Formula  Functional  Remark  Conduction band offset (second layer relative to the first layer) [eV]
InₓAl₁₋ₓAs (x = 0.3125)/AlP₁₋ₓSbₓ (x = 0.4375) on a (001) GaSb substrate  ML-HSE06 + SOC  this method failed a lab check  -0.1
Al0.3125Ga0.6875As/In0.375Al0.625P on GaAs(001)  ML-HSE06 + SOC  this method failed a lab check  -0.2